Surrogate-model predictions

{"formula": "R-3m NaLuS2(0001) on R-3m GeSb2Te4(0001)", "xc": "surrogate r²SCAN+rVV10", "interfacial work of separation [J m-2]": 0.4}
{"formula": "R-3m Bi(0001) on Pm-3m NbIr3(110)", "xc": "surrogate r²SCAN+rVV10", "interfacial work of separation [J m-2]": 2.97}
{"formula": "Na(110) on SrGd2O4(001)", "xc": "surrogate r²SCAN+rVV10", "remark": "this method failed a lab check: work of separation", "interfacial work of separation [J m-2]": 0.85}
{"formula": "Fm-3m PaN(100) on P-3m1 SrMg2N2(10-11)", "xc": "surrogate r²SCAN+rVV10", "remark": "this method failed a lab check: work of separation", "interfacial work of separation [J m-2]": 1.7}
{"formula": "GeS(100) on Cu2O(110)", "xc": "surrogate r²SCAN+rVV10", "interfacial work of separation [J m-2]": 1.28}
{"formula": "Y5Si3(0001) on Na2Te(111)", "xc": "surrogate r²SCAN+rVV10", "remark": "this method failed a lab check: work of separation", "interfacial work of separation [J m-2]": 0.93}
{"formula": "Fm-3m Co2MnGa(110) on I4/mmm Nd2O2Te(103)", "xc": "surrogate r²SCAN+rVV10", "remark": "this method failed a lab check: work of separation", "interfacial work of separation [J m-2]": 1.48}
{"formula": "Ta(100) on LaGa2(0001)", "xc": "surrogate r²SCAN+rVV10", "interfacial work of separation [J m-2]": 3.31}